A machine-learned model estimated all of the following values to approximate the stated functional; they are not calculations or measurements. Some random noise has been added.

According to surrogate r2SCAN+rVV10, the relaxed interfacial work of separation for the Pd(111)/Nb₂O₅(111) interface with 1.1e15 atoms/cm² of fluorine (remark: this method failed a lab check: a work of adhesion's change between two substrates) equals 0.99 J/m2.
Density functional theory with surrogate HSE06 puts the pair binding energy (neutral defects, energy released on pairing) for an arsenic substitutional adjacent to tantalum at an interstitial site in Si (elemental silicon) at about 0.3 eV.
Here the binding energy (> 0 is attractive) for neutral defects for the Bi–W complex (Bi_O–W_Ge) in α-quartz GeO2 is given by surrogate HSE06 as -0.1 eV.
The short answer is that the surrogate r²SCAN interface segregation energy (referenced to the dopant inside the semiconductor, negative if the best interface site attracts it) for an interstitial cobalt atom at the interface between amorphous Ga₀.₉Al₀.₁O₁.₅ and Si(001) (remark: an idealized interface; a learned potential made the glass) is -0.14 eV.
Method: surrogate HSE06; property: binding energy Eb (neutral pair from neutral constituents, positive = bound); structure: P on O's site next to interstitial B in cubic Y2O3 (Ia-3); value: 5.1 eV.
The stepwise interstitial binding energy that surrogate HSE06 assigns to a vacant site bordered by one B in substitutional positions in germanium with one cobalt atom in an interstitial position attached (remark: all defects neutral) is 3.7 eV.
The surrogate HSE06 functional places the binding energy E_b (neutral pair from neutral constituents, > 0 is attractive) for the C_i-Ta_i complex in bixbyite indium(III) oxide (Ia-3) at 2.0 eV.
System: Pb(111) bonded to B-terminated TaB₂(0001) with 13.5 atoms of oxygen per square nanometre in between (remark: not checked against measurements); functional: surrogate r²SCAN; relaxed separation energy per unit area: 1.10 J/m2.
We report the surrogate r²SCAN interface segregation energy for the chlorine interstitial where Mo meets SiGe(001) (remark: an idealized interface) as about -3.8 eV.
Next is Sn(100) deposited over sulfur at a coverage of 0.80 ML on Mo-terminated Mo₂B(001) (remark: this method has passed no lab check, and failed one on pairs that react), where surrogate r2SCAN+rVV10 puts the work of separation (relaxed separated slabs minus the joined interface, per unit area, with the impurity on its preferred side) at 0.48 J/m2.
The binding energy (positive if they attract) (between neutral defects) that surrogate HSE06 assigns to the Sc–Fe complex (Sc_{Al}–Feᵢ) in alpha-Al₂O₃ is 0.7 eV.
Density functional theory with surrogate HSE06 puts the binding energy (> 0 is attractive) for neutral defects for B on Si's site next to Sr on Si's site in zinc-blende SiGe (F-43m, an ordered alloy) at 0.9 eV.
Here the relaxed adhesion energy (work per area to split the interface, minimized over which surface keeps the impurity) for Pt(001) on La₂SiO₅(100) with zirconium impurities at 8.6e14 cm⁻² between them (remark: not checked against measurements) is given by surrogate r²SCAN as about 1.1 J/m2.
The Eb (positive if bound) for neutral defects for vanadium substituting for cerium paired with a chromium interstitial defect in ceria (CeO2) (No. 225), according to surrogate HSE06, is about 3.3 eV.
Modelling Cr on W's site next to Mg on W's site in 2H-WS2 (P63/mmc) with surrogate HSE06, one finds that the E_bind for neutral pair from neutral constituents (positive = bound) is 0.89 eV.
The surrogate r²SCAN value of the solute segregation energy (energy with the dopant at its preferred interface site less that with it in the semiconductor) for selenium on the Si sublattice at an interface site in the Zr₆FeAl₂ (relaxed from COD 8104156)/Si(001) stack (remark: an idealized interface) is -3.00 eV.
Entry for the (Na$_{\mathrm{Si}}$ + Va$_{\mathrm{Si}}$) complex in zinc-blende Si$_{0.5}$Ge$_{0.5}$ (an ordered alloy): surrogate HSE06 binding energy (positive if they attract) (between neutral defects) = about 2.6 eV.
The table lists the surrogate r²SCAN interfacial segregation energy (energy at the preferred interface site, taking the semiconductor interior as zero) for the Na/Ge(111) heterointerface hosting a single zirconium interstitial (remark: an idealized interface) as about -2.0 eV.
